Surrogate-model predictions

Hf2Si(101) (I4/mcm) with a NiS(11-20) (R3m) overlayer
functional: surrogate r2SCAN+rVV10
work of separation (WoS): 3.04 J/m^2

KLaTe2(01-12) (R-3m) with a ScB2(10-11) (P6/mmm) overlayer
functional: surrogate r2SCAN+rVV10
remark: this method failed a lab check: work of separation
work of separation (WoS): 0.86 J/m^2

SrAs(10-10) (P-62m) with a V3B2(100) (P4/mbm) overlayer
functional: surrogate r2SCAN+rVV10
remark: this method failed a lab check: work of separation
work of separation (WoS): 2.36 J/m^2

P63/mmc Dy(10-10) on I4/m Hf5Te4(110)
functional: surrogate r2SCAN+rVV10
work of separation (WoS): 1.69 J/m^2